Note: every value here is a machine-learned estimate of the named method's result; none was calculated or measured. Some random noise has been added.

For the 1NN complex of substitutional Ti on the Mo site with Sb at a site normally held by Se in monolayer MoSe2, the pair dissociation energy (energy needed to split the neutral pair into isolated neutral defects) at the ML-HSE06 level of theory is 0.6 eV.
At the ML-HSE06 level, the binding energy (separated minus paired, all defects neutral) for the Si-on-Al substitution paired with one W atom in an interstitial position at nearest-neighbour distance in zinc-blende AlAs is 0.7 eV.
The ML-HSE06 neutral binding energy (referenced to the two isolated neutral defects, positive if pairing is favoured) for the 1NN complex of a vacant Ga site with the La-on-Ga substitution in β-Ga2O3 is about 2.5 eV.
Density functional theory with ML-HSE06 puts the neutral-state binding energy for the nearest-neighbour pair of Se substituting for Te and one H atom in place of a host Te atom in zinc-blende ZnTe at 0.17 eV.
For reference, the ML-HSE06 pair binding energy (energy of the isolated neutral defects minus that of the neutral pair) for SiO2 (P3221) containing a single H interstitial and the Pd interstitial as nearest neighbours is 1.95 eV.
Estimated pair dissociation energy (energy needed to split the neutral pair into isolated neutral defects) for Sc at an interstitial site with interstitial Cr as its nearest neighbour in BAs (F-43m) (ML-HSE06): about 1.0 eV.
Checked the ML-HSE06 neutral binding energy (referenced to the two isolated neutral defects, positive if pairing is favoured) for the 1NN complex of a single Zr atom replacing B with Cr at a site normally held by B in BN (P63/mmc) and got 1.1 eV.
According to ML-HSE06, the defect-pair binding energy for the Li_La substitutional defect with the La vacancy as its nearest neighbour in La2O3 (remark: all defects neutral) equals about -0.8 eV.
